Read every value below as a machine-learned estimate of what the stated method would give, not as a calculation or measurement. Some random noise has been added.

System: the Rh(111)/LiF(001) (rock salt structure) interface with 8.1e14 nitrogen atoms per square centimetre (remark: not checked against measurements); functional: surrogate r²SCAN; relaxed separation work: 0.01 J/m².
As for interstitial platinum attached to a monovacancy with two Ga substituted in its first shell in diamond cubic elemental silicon (No. 227), the neutral-interstitial binding energy with surrogate HSE06 comes out at 3.6 eV.
In the case of sulfur on a host lattice site at the buried interface of Re-covered Si(110) (remark: an idealized interface), the segregation energy from surrogate r²SCAN is -2.7 eV.
Note that the surrogate HSE06 complex binding energy (positive means attraction) for neutral defects for a complex of beryllium on a lattice site and oxygen on a lattice site in Si-I is about 1.89 eV.
Note that the surrogate r2SCAN+rVV10 relaxed work of separation (impurity left on the energetically preferred surface) for the interface between Ir(111) and In<sub>2</sub>O<sub>3</sub>(0001) (corundum structure) containing 8.9 atoms of hydrogen per square nanometre (remark: this method failed a lab check: a work of adhesion's change between two substrates) is 0.63 J/m².
Estimated relaxed work of adhesion for a layer of Ta(110) on a substrate of Ti-terminated Ti<sub>2</sub>AlN(0001) (211 MAX structure) with 6.5 atoms of oxygen per square nanometre sandwiched between them (remark: not checked against measurements) (surrogate r²SCAN): 3.5 J/m².
In this work, the binding energy (neutral pair from neutral constituents, positive if bound) for Si on Ti's site next to interstitial W in rutile TiO2 (P42/mnm) at the surrogate HSE06 level is about 0.1 eV.
Surrogate r²SCAN puts the interface segregation energy for an interstitial niobium atom at the interface of TiB<sub>2</sub> on Si(111) (remark: an idealized interface) at -2.0 eV.
The value we adopt for the surrogate r²SCAN interfacial work of separation (both surfaces relaxed, impurity retained by the one that binds it more strongly) of a layer of Sn(100) on a substrate of LiTaO<sub>3</sub>(11-20) (lithium niobate structure) with oxygen impurities at 2.5e14 cm⁻² sandwiched between them (remark: not checked against measurements) is about 0.9 J/m².
